Estimated by a model fitted to DFT

Formula, Functional, Remark, Work of separation W_sep [J m⁻²]
cubic Rb2TeCl6(111)/tetragonal PtS(100) interface, estimated r2SCAN+rVV10, -, 0.66
orthorhombic As2SO6(001)/orthorhombic Mg2PN3(100) interface, estimated r2SCAN+rVV10, -, 0.65
cubic LaB6(111)/monoclinic As2Te3(100) interface, estimated r2SCAN+rVV10, this method failed a lab check: work of separation, 0.45
Ni2Si(100)/Ru(0001) interface, estimated r2SCAN+rVV10, "this method has passed no lab check, and failed one on pairs that react", 4.38
hexagonal WC(10-10)/cubic Ti3AlC(110) interface, estimated r2SCAN+rVV10, -, 5.35
Ru(0001) on TiO2(101) (anatase structure), estimated r2SCAN+rVV10, this method failed a lab check: a work of adhesion's change between two substrates, 1.35
Imm2 SrSi6N8(100) on Pbcn AlTaO4(010), estimated r2SCAN+rVV10, -, 2.94
cubic Ba2MgWO6(111)/orthorhombic NdBO3(011) interface, estimated r2SCAN+rVV10, -, 1.85
cubic TiN(100)/cubic LaMg3(110) interface, estimated r2SCAN+rVV10, -, 1.63
R-3m Sb2Te3(0001) on R-3c Ga2O3(01-12), estimated r2SCAN+rVV10, -, 0.4
hexagonal ZrTe(10-11)/orthorhombic HfSi(210) interface, estimated r2SCAN+rVV10, -, 2.27
hexagonal Hf(0001)/monoclinic Co2Al9(101) interface, estimated r2SCAN+rVV10, -, 4